Task: estimate the ML-r²SCAN+rVV10 result for I4/mmm Pt2Si(101) deposited on P63/mmc TiSe(10-10) (remark: this method failed a lab check).
Answer: interface separation energy 1.59 J m⁻²

Q: What does ML-r²SCAN+rVV10 with HSE06 band edges give for substitutional Sr on the Cs site (Sr_Cs) in Cs2Cd3Te4 in Ibam, orthorhombic (growth conditions giving the lowest defect formation energy) (remark: further charges may be stable)?
A: The formation energy ΔEf with the Fermi level at the center of the bandgap is 0.81 eV.

Q: What does ML-r²SCAN with HSE06 band edges give for YSn3 on diamond(110) (remark: this method failed a lab check)?
A: The Ec − EF at the interface is 4.15 eV.

Task: estimate the ML-r²SCAN+rVV10 result for amorphous Al2O3–HfO2–GeO2 (29 mol% Al2O3, 41.3 mol% HfO2, 29.7 mol% GeO2) (remark: a learned potential made the glass).
Answer: energy of formation ΔEf -3.02 eV/atom

Task: estimate the ML-r²SCAN result for Ba4Y3F17 in R-3, rhombohedral.
Answer: bulk modulus B0 72 GPa

Task: estimate the ML-r²SCAN result for Ca9As2P3O2 in Pbam, orthorhombic.
Answer: shear modulus G 37.8 GPa

Q: What does ML-r²SCAN give for Ti3Co12Al in P4/mmm, tetragonal?
A: The plasma energy is 3.31 eV.

Q: What does ML-r²SCAN+rVV10 give for the MnZnI4(011) surface in P21/c, monoclinic?
A: The ionization potential is 6.27 eV.

Task: estimate the ML model of the study of adsorption in HSE06 (starting from r²SCAN's structures) result for the Ti2In2Ru2W(110) surface in Fm-3m, cubic.
Answer: ΔE_O* (HSE06) -1.95 eV

Q: What does ML-r²SCAN give for the TiV2C3(011) surface in Immm, orthorhombic?
A: The E_surf is 2.55 J m⁻².

Q: What does ML-r²SCAN+rVV10 give for amorphous Ge68Al32 oxynitride with 37% N (remark: a learned potential made the glass)?
A: The elastic modulus is 118 GPa.

Q: What does ML-r²SCAN+rVV10 with HSE06 band edges give for I41/a SrMoO4(001) on top of R-3m KDyS2(10-14) (remark: 4f levels left out)?
A: The band offset VBM(SrMoO4) − VBM(KDyS2) is -2.80 eV.

Q: What does ML-r²SCAN with HSE06 band edges give for substitutional In on the Y site (In_Y) in Na3Y2AcS6 in C2/m, monoclinic (remark: further charges may be stable)?
A: The acceptor ionization energy (0/−1) is 2.90 eV.

Task: estimate the ML-HSE result for Tb on O's site in SrBiO2F in Cmcm (remark: further charges may be stable; 4f levels left out).
Answer: acceptor ionization energy (0/−1) 3.09 eV

Task: estimate the ML-r²SCAN+rVV10 result for Cs4KRbZn2Br5Cl5 in P-1.
Answer: average electron effective mass 0.45 m_e

Task: estimate the ML-r²SCAN+rVV10 result for the (21-31) surface of Li4Al3Te6I in R3.
Answer: ionization potential 5.61 eV

Task: estimate the ML-r²SCAN+rVV10 with HSE06 band edges result for the Td-MoTe2/1L WSe2 contact (remark: this method failed a lab check).
Answer: Ec − EF at the interface 1.21 eV

Q: What does ML-r²SCAN give for a dilute Al dopant in body-centered cubic Ga in Im-3m, cubic?
A: The ΔH_sol (elemental solute reference) is 0.21 eV.

Q: What does ML-r²SCAN with HSE06 band edges give for an AuCu contact to BeTe(110) (remark: this method failed a lab check)?
A: The Ec − EF at the interface is 1.77 eV.

Task: estimate the ML-r²SCAN result for SrMgSn2PdO8 in C2/m, monoclinic.
Answer: valence-band hole effective mass 3.11 m_e

Q: What does ML-r²SCAN give for MgZr9BiP in Amm2, orthorhombic?
A: The predicted band-gap energy is 0.00 eV.

Task: estimate the ML-r²SCAN result for Al and Sc on each other's sites in Sc2AlC in P63/mmc (charge: 0).
Answer: antisite pair formation energy (nearby sites) 2.24 eV

Task: estimate the ML-r²SCAN result for Sc2PaMoO8 in Cmmm, orthorhombic.
Answer: formation energy -3.29 eV/atom

Task: estimate the ML-GW (G0W0 from r²SCAN) result for AlV3O9 in C2/c, monoclinic.
Answer: predicted band-gap energy 4.55 eV

Task: estimate the ML model of a dielectric-dependent hybrid+SOC result for the junction between BaxPb1−xZrO3 (x = 0.5) and SrSnxTi1−xO3 (x = 0.25), strained to PrScO3 (001) (remark: this method failed a lab check).
Answer: band offset CBM(SrSn0.25Ti0.75O3) − CBM(Ba0.5Pb0.5ZrO3) -0.99 eV

Task: estimate the ML-r²SCAN result for Ga in the Ag matrix (T = 500 K).
Answer: ΔG_seg (bulk → GB) -0.19 eV

Task: estimate the ML-r²SCAN result for the (100) surface of BaCrO4 in I41/a (from the bulk band edges).
Answer: ionization potential 7.32 eV

Q: What does ML-r²SCAN give for HfCr3Si8 in P-1, triclinic?
A: The shear modulus G is 136 GPa.

Task: estimate the ML-r²SCAN+rVV10 result for amorphous ZnO-Ga2O3-In2O3 (molar ratio 56.1:26.6:17.3) (remark: a learned potential made the glass).
Answer: material density 5.78 g/cc

Task: estimate the ML-r²SCAN result for BaPa6O16 in Cm.
Answer: predicted band-gap energy 2.97 eV

Task: estimate the ML-GGA-PBEsol result for TlLa5Se4 in I4/m.
Answer: resistivity ρ at 300 K 35.7 uOhm cm

Q: What does ML-r²SCAN with HSE06 band edges give for P on Sc's site in Y3ScO6 in Cmc21 (remark: further charges may be stable)?
A: The acceptor ionization energy (0/−1) is 4.74 eV.